ML-HSE06 + SOC predicts that GaAs0.3125Sb0.6875/Hg0.5Cd0.5S on InP(001) (remark: this method failed a lab check) has a hole barrier from the first layer into the second of 1.41 eV.

ML-HSE06 + SOC predicts that the InAs1−xPx (x = 0.25)/InAs1−xPx (x = 0.9375) interface grown on InP(110) (remark: this method failed a lab check) has a hole barrier from the first layer into the second of 0.46 eV.

ML-HSE06 + SOC gives the InxGa1−xAs (x = 0.4375)/Zn0.3125Cd0.125Mg0.5625S0.375Se0.625 interface grown on InP(001) (remark: this method failed a lab check) a hole barrier from the first layer into the second of 1.47 eV.

ML-HSE06 + SOC gives In0.3125Al0.4375Ga0.25N/Al0.3125Ga0.6875N on GaN(0001) (remark: this method failed a lab check) a hole barrier from the first layer into the second of 0.32 eV.

ML-HSE06 + SOC gives the Ge/AlxGa1−xAs (x = 0.1875) interface grown on Ge(110) (remark: this method failed a lab check) a hole barrier from the first layer into the second of 0.72 eV.

ML-HSE06 + SOC gives the In0.375Al0.4375Ga0.1875As/Al0.5Ga0.5As0.375Sb0.625 interface grown on InP(001) (remark: this method failed a lab check) a hole barrier from the first layer into the second of -0.53 eV.

ML-HSE06 + SOC predicts that In0.3125Ga0.6875Sb/In0.375Al0.625P on GaSb(001) (remark: this method failed a lab check) has a hole barrier from the first layer into the second of 1.03 eV.

ML-HSE06 + SOC gives In0.3125Ga0.6875Sb/AlAs0.5Sb0.5 on AlAs0.25Sb0.75(001) (remark: this method failed a lab check) a hole barrier from the first layer into the second of 0.85 eV.